Read every value below as a machine-learned estimate of what the stated method would give, not as a calculation or measurement. Some random noise has been added.

For Sc on Si's site next to Sc on Si's site in diamond cubic Si (Fd-3m), surrogate HSE gives the pair binding energy (neutral pair from neutral constituents, positive means attraction) as 2.43 eV.
The overall cluster binding energy (all species neutral, positive when more stable than the fully separated parts) that surrogate HSE assigns to a cluster of one N and three Mg substituted next to a vacancy in elemental silicon (Si) is about 6.01 eV.
Surrogate HSE association energy (isolated defects minus complex) for neutral defects for Te on Si's site next to interstitial Cr in diamond cubic Si (Fd-3m): 0.6 eV.
The predicted sequential binding energy (energy with which the preformed neutral cluster holds one further neutral interstitial) for the Mo interstitial added to the dopant-decorated vacancy CV in α-germanium, using surrogate HSE, is 4.3 eV.
What does surrogate HSE give for the binding energy of the complex (positive if bound) for neutral defects of a defect pair of Y on the Si site and a Si vacancy defect (Y_Si–Vac_Si) in zincblende SiGe (F-43m, chemically ordered alloy)? 3.14 eV.
As for an Al–Ba defect pair (Al$_\text{Ge}$–Ba$_\text{Ge}$) in α-Ge, the pairing energy (neutral pair from neutral constituents, isolated defects minus complex) with surrogate HSE comes out at 0.94 eV.
The surrogate HSE prediction for the incremental interstitial binding energy of a single Sn4V defect in diamond-cubic Ge with Cr at an interstitial site attached (remark: all defects neutral) is about 2.2 eV.
We report the surrogate HSE binding energy (positive if they attract) (between neutral defects) for a complex of substitutional Ca and substitutional H in diamond cubic Si (Fd$\bar{3}$m) as 3.32 eV.
Note on a titanium interstitial defect paired with a boron interstitial defect (Ti_i–B_i) in diamond cubic Si (Fd-3m, cubic): binding energy (positive if they attract) (between neutral defects) with surrogate HSE is 2.13 eV.
